{"formula": "P6₃22 SrTa₄O₁₁ (101̄2) on top of P4/nmm PrSF (001)", "xc": "ML-r2SCAN+rVV10 with HSE06 band edges", "remark": "4f levels left out", "band offset VBM(film) − VBM(substrate) [eV]": -1.40}